This document contains no calculations or measurements, only machine-learned estimates of what each named method would give. Some random noise has been added.

When the Pt(001)/IrO2(110) (rutile type) boundary decorated with 0.62 ML of hydrogen (remark: this method has passed no lab check, and failed one on pairs that react) is treated with surrogate r2SCAN+rVV10, the work of separation is 1.27 J m⁻².
According to surrogate r2SCAN+rVV10, the work of separation (relaxed, with the impurity staying on whichever surface gives the lower energy) for CuPd(110) on GeO2(110) (rutile structure) with 1.9e14 atoms/cm² of fluorine where the two meet (remark: this method failed a lab check: a work of adhesion's change between two substrates) equals 1.59 J m⁻².
Estimated work of separation for NiSi2(110) (fluorite type) coated with TiN(001), with 0.28 ML of hydrogen at the boundary (remark: this method has passed no lab check, and failed one on pairs that react) (surrogate r2SCAN+rVV10): 1.1 J m⁻².
Going by surrogate r2SCAN+rVV10, the separation energy per unit area (after relaxation, impurity kept on the side that minimizes the energy) for the interface between Cd(0001) and YF3(010) (β-YF3 type) containing 9.6e14 atoms/cm² of carbon (remark: this method failed a lab check: a work of adhesion's change between two substrates) should be about 0.3 J m⁻².
Using surrogate r2SCAN, we find that the work of separation after relaxation for the Pb(001)/B-ended NbB2(0001) (aluminium diboride type) stack with hydrogen at a coverage of 1.38 ML between the layers (remark: not checked against measurements) is 0.12 J m⁻².
